Neural-network predictions for possibly hypothetical materials (not simulated directly)

We ran ML-r²SCAN+SOC on KScTi2O6 (C2/c, no. 15) and found that its conduction spin splitting coefficient α is 0.0000 eV Å.
We ran ML-r²SCAN on K2ThW3O12 (Pnma, no. 62) and found that its distance to the next valence band is 0.001 eV.